Task: estimate the ML-r²SCAN result for Y2Cu7Ir2RuAu2 in P3m1.
Answer: interband contribution to ε2 at 1.25 eV 39

Task: estimate the ML-r²SCAN result for La3Pt4Mg2 in C2/m.
Answer: interband contribution to ε2 at 1.25 eV 26

Task: estimate the ML-r²SCAN result for ordered Ba1.5Sr0.5Ir in P4/mmm.
Answer: interband contribution to ε2 at 1.25 eV 18

Task: estimate the ML-r²SCAN result for Hf2Zr8P6N in Immm.
Answer: interband contribution to ε2 at 1.25 eV 30

Task: estimate the ML-r²SCAN result for Mn5FeCo6 in Cmmm.
Answer: interband contribution to ε2 at 1.25 eV 20

Q: What does ML-r²SCAN give for La5Ag in P4/mmm?
A: The interband contribution to ε2 at 1.25 eV is 36.

Q: What does ML-r²SCAN give for Ca3Pd2Zn7 in R-3m?
A: The interband contribution to ε2 at 1.25 eV is 26.

Q: What does ML-r²SCAN give for Sc2Ge2Al3 in C2/m?
A: The interband contribution to ε2 at 1.25 eV is 29.

Q: What does ML-r²SCAN give for Pd2TaGa in P4/mmm?
A: The interband contribution to ε2 at 1.25 eV is 21.

Q: What does ML-r²SCAN give for Sr2PdPtN2 in Pmmm?
A: The interband contribution to ε2 at 1.25 eV is 4.1.

Q: What does ML-r²SCAN give for LaPdGa3 in P2/m?
A: The interband contribution to ε2 at 1.25 eV is 27.

Q: What does ML-r²SCAN give for VNiP in Pnma?
A: The interband contribution to ε2 at 1.25 eV is 31.

Task: estimate the ML-r²SCAN result for N2MoCr in P4/mmm.
Answer: interband contribution to ε2 at 1.25 eV 27

Q: What does ML-r²SCAN give for RuCuGa2 in Fm-3m?
A: The interband contribution to ε2 at 1.25 eV is 16.

Q: What does ML-r²SCAN give for ScRh4Ni6 in I-42m?
A: The interband contribution to ε2 at 1.25 eV is 48.

Task: estimate the ML-r²SCAN result for Ca3La2Hf2ScMn2 in C2/m.
Answer: interband contribution to ε2 at 1.25 eV 29